# Estimates from a network trained on simulations for possibly hypothetical materials

compound & symmetry & method & remark & estimated electronic band gap [eV] \\
\hline
triclinic Bi2AgNaF8 & P-1, triclinic & ML-HSE06 & - & 4.91 \\
LiLuF4 & P2/c & ML-HSE06 & - & 9.70 \\
orthorhombic ordered Ca0.25Sr0.75Te & Pnma, orthorhombic & ML-HSE06 & - & 2.43 \\
tetragonal Sc2TlO4Cl & P4/mmm, tetragonal & ML-HSE06 & - & 3.04 \\
monoclinic WYSr2S6 & P21/c, monoclinic & ML-HSE06 & - & 0.63 \\
orthorhombic Mn7Zr7ThGeI48 & Ima2, orthorhombic & ML-HSE06 & - & 2.31 \\
triclinic CoTiP2O8 & P1, triclinic & ML-HSE06 & - & 2.78 \\
monoclinic TaPr2S6 & P21/c, monoclinic & ML-HSE06 & 4f levels left out & 0.00 \\
orthorhombic rubidium tetrachlorogallate & Pnma, orthorhombic & ML-HSE06 & - & 6.08 \\
trigonal lithium iodide & P-3m1, trigonal & ML-DD-r²SCANH with spin-orbit coupling & - & 6.44 \\
Ra2UO2(VO4)2 & C2/m & ML-HSE06 & - & 4.14 \\
tetragonal Co2Zn3O6 & I4/mmm, tetragonal & ML-HSE06 & - & 2.16 \\
monoclinic LiSbS2 & C2/m, monoclinic & ML-DD-r²SCANH with spin-orbit coupling & - & 1.03 \\
monoclinic Bi2RhBa6 & P21/c, monoclinic & ML-HSE06 & - & 0.00 \\
C16H16Ni4S & P-1 & ML-HSE06 & - & 2.37 \\
triclinic C7H7Cl5Ir & P-1, triclinic & ML-HSE06 & - & 2.30 \\
tetragonal SbGe4Te5 & I4/mmm, tetragonal & ML-evGW0 & - & 0.32 \\
monoclinic NF2 & P21/m, monoclinic & ML-HSE06+D3 & - & 8.05 \\
cubic Ga3La2Er3O12 & Ia-3d, cubic & ML-DD-r²SCANH & 4f levels left out & 6.03 \\
triclinic CrSiF6 & P-1, triclinic & ML-HSE06 & - & 4.20 \\
rhombohedral BiK2SbTe4 & R-3m, rhombohedral & ML-HSE06 & - & 1.29 \\
monoclinic AuPdO3F & P21/m, monoclinic & ML-HSE06 & - & 1.49 \\
orthorhombic barium zirconium selenide & Pnma, orthorhombic & ML-G0W0 with spin-orbit coupling & - & 1.14 \\
rhombohedral ordered Mg0.9375Cd0.0625S2 & R-3, rhombohedral & ML-HSEsol & - & 3.24 \\
monoclinic EuLiB3S6 & Cc, monoclinic & ML-GW (G0W0 from r²SCAN) & - & 2.33 \\
TaBO4 & I-4 & ML-HSE06 & - & 6.64 \\
Au2Te3Se & P-1 & ML-HSE06 & - & 0.00 \\
CdGa15P15Po & Cm & ML-HSEsol & - & 1.59 \\
rhombohedral Sr7HfB6O18 & R-3, rhombohedral & ML-HSE06 & - & 6.08 \\
monoclinic HfSc2K2S6 & C2/m, monoclinic & ML-HSE06 & - & 2.63 \\
monoclinic BiCa3I3 & Pc, monoclinic & ML-HSE06 & - & 2.05 \\
triclinic Ga3Y5Ge4Se15 & P-1, triclinic & ML-HSE06 & - & 1.54 \\